Predictions of a model fitted to DFT for real and hypothetical materials:

We ran ML-r2SCAN+rVV10 with HSE06 band edges on cubic MgTe₂(110)/tetragonal CuGaSe₂(110) and found that its valence offset (film less substrate) is -0.11 eV.
We ran ML-r2SCAN+rVV10 with HSE06 band edges on tetragonal Ba₂SnO₄(001)/rhombohedral KErTe₂(101̄4) (remark: 4f levels left out) and found that its valence offset (film less substrate) is -2.63 eV.
When C2/m Ga2O3(100) on C2/m In2Si2O7(010) is calculated with ML-r2SCAN+rVV10 with HSE06 band edges, the valence offset (film less substrate) is -0.19 eV.
When tetragonal SrHCl(001)/tetragonal GeO₂(110) is calculated with ML-r2SCAN+rVV10 with HSE06 band edges, the valence offset (film less substrate) is 2.19 eV.